Estimates, from a fitted model

For each compound: ML-estimated melting point [kelvin]; ML-estimated highest optical phonon frequency [cm⁻¹]; ML-estimated thermal conductivity [W/(m K)]; ML-estimated Vickers hardness [HV]
Ce<sub>7</sub>Sn<sub>2</sub>, 1377 136 3.9 128
Cs2O7W2, 1105 963 1.3 328
CdGe<sub>3</sub>O<sub>4</sub>, 1070 662 2.4 425
Rb<sub>3</sub>Bi<sub>2</sub> (C2/c, No. 15), 796 128 0.72 76
NiSnV, 1343 260 6.2 463
Ag<sub>3</sub>Zr<sub>2</sub>Se<sub>11</sub>, 1058 259 0.72 162
Cmcm LaSrCuTe3, 1415 161 1.1 173
TlCl<sub>3</sub>, 437 330 0.77 47.3
SrCaHF<sub>5</sub>, 1000 1185 1.6 187
Cd<sub>0.82</sub>Sr<sub>0.18</sub>F<sub>2</sub>, 1276 396 1.5 192
Fe<sub>0.2</sub>Ni<sub>2.8</sub>In<sub>2</sub>Se<sub>2</sub>, 1091 265 6.6 357
CoGa<sub>2</sub>, 1082 286 35 582
SiGeAu, 892 387 10 501
HgMg<sub>2</sub>F<sub>6</sub> (Fm-3m, No. 225), 1177 526 3.3 283
VHO2, 1503 1872 8 972
Rb3PrI6 (rubidium praseodymium iodide), 882 138 0.47 47.8